Neural-network predictions for possibly hypothetical materials

We ran ML-r2SCAN on monoclinic RbLi2Ba4AgB4Se12 (P2_1, No. 4) and found that its predicted band-gap energy is 2.45 eV.
We ran ML-HSE06 on the (10-12) hexagonal K4FeTe3 surface (P-6m2, No. 187) (from the bulk band edges) and found that its VBM depth below vacuum is 3.72 eV.
We ran ML-r²SCAN with HSE06 band edges on PtPb4 in contact with Si (001), with segregated Al (remark: this method failed a lab check) and found that its n-type Schottky barrier height is 0.65 eV.
When the Ag_S defect in monoclinic AgAs3S5 (C2/m, No. 12) is calculated with ML-HSE06 (remark: further charges may be stable), the transition level ε(0/1+) measured from the VBM is 0.64 eV.
We ran ML-r²SCAN+rVV10 on the (10-14) rhombohedral Ti2CuGe3O11 surface (R32, No. 155) and found that its VBM depth below vacuum is 7.26 eV.
We ran ML-r²SCAN+rVV10 on tetragonal AgNaAlGaSe4 (I-4, No. 82) and found that its shear modulus G is 12.9 GPa.
We ran ML-r2SCAN on the (100) surface of CoSi (I4/mcm) and found that its surface formation energy is 1.91 J/m².
When triclinic Mg3ZnCd20As16 (P1, No. 1) is calculated with ML-HSE06, the predicted band-gap energy is 0.35 eV.
When Mg vacancy in Ag2MgSiS4 (P-4m2) is calculated with ML-HSE06 (remark: further charges may be stable), the transition level ε(1-/0) measured from the VBM is 0.41 eV.
When NiMgSnPtO6 (P-31m) is calculated with ML-r2SCAN, the formation enthalpy is -1.53 eV per atom.
When a-Fe45Ta30Zr8P17 is calculated with ML-r2SCAN (remark: a learned potential made the glass), the ρ is 10.65 g/cm³.
When orthorhombic TbY16In7Si8 (Fmmm, No. 69) is calculated with ML-r2SCAN, the shear modulus G is 41.6 GPa.
When tetragonal PdNiSe2 (P-4m2, No. 115) is calculated with ML-r²SCAN+rVV10 (remark: without LO-TO splitting), the highest phonon wavenumber at q = 0 (without LO–TO splitting) is 279 1/cm.
When tetragonal Mn2PdPt (P4/mmm, No. 123) is calculated with ML-HSE06, the predicted band-gap energy is 0.07 eV.
We ran ML-r2SCAN on orthorhombic Be2Ga2SnO7 (Cmc2_1, No. 36) and found that its shear modulus G is 84 GPa.
We ran ML-r2SCAN on Fe8Ag (I4/mmm) and found that its plasma frequency is 5.72 eV.
When monoclinic TlPaF6 (P2_1/c, No. 14) is calculated with ML-r²SCAN+rVV10, the formation enthalpy is -3.55 eV per atom.
We ran ML-r²SCAN+rVV10 on the (100) monoclinic Rh8Te surface (C2/m, No. 12) and found that its surface formation energy is 1.88 J/m².
We ran ML-r2SCAN on Ta2AlC on ZnS(110) and found that its interfacial energy γ is 0.23 J/m².
We ran ML-r2SCAN on cubic Zn3WO6 (Pa-3, No. 205) and found that its predicted band-gap energy is 2.85 eV.
When orthorhombic Sr2IrMg3 (Pmm2, No. 25) is calculated with ML-r2SCAN, the plasma frequency is 3.83 eV.
When melt-quenched amorphous (Bi2O3)0.46(PbO)0.35(SiO2)0.19 is calculated with ML-r²SCAN+rVV10 (remark: a learned potential made the glass), the Young's modulus is 37.6 GPa.
We ran ML-HSE06 on tetragonal Ba3Ga2O5F2 (I4/mmm, No. 139) and found that its predicted band-gap energy is 3.30 eV.
When monoclinic Ca3ScAlSb4 (P2_1, No. 4) is calculated with ML-DD-r²SCANH with spin-orbit coupling, the predicted band-gap energy is 0.92 eV.
When amorphous Si43Al27K24P6 oxide is calculated with ML-r²SCAN+rVV10 (remark: a learned potential made the glass), the ρ is 2.29 g/cm³.
When melt-quenched amorphous (SiO2)0.341(TiO2)0.308(SrO)0.253(Al2O3)0.099 is calculated with ML-r²SCAN+rVV10 (remark: a learned potential made the glass), the energy of formation is -3.23 eV per atom.
We ran ML-r²SCAN+rVV10 on W (110) on a WSi2 (001) (molybdenum disilicide type) substrate (remark: this method failed a lab check) and found that its interface separation energy is 4.87 J/m².
When the (031) surface of Sr16La8Zr4Rh2C3 (Immm) is calculated with ML-PBEsol, the vacuum work function is 2.65 eV.
When amorphous S62Al38 oxynitride with 32% N is calculated with ML-r2SCAN (remark: a learned potential made the glass), the predicted band gap Eg including band-tail states is 3.21 eV.
We ran ML-r²SCANh on Ra2Ti5Sn2Pb3O17 (P-1) and found that its static dielectric constant ε0 is 29.8.
We ran ML-r²SCAN+rVV10 on amorphous Y72La28 oxide (remark: a learned potential made the glass) and found that its ρ is 5.40 g/cm³.
We ran ML-r²SCAN with HSE06's shift on amorphous Al48Mg43Si9 oxide (remark: a learned potential made the glass; this method failed a lab check) and found that its predicted optical band gap (Tauc) is 5.09 eV.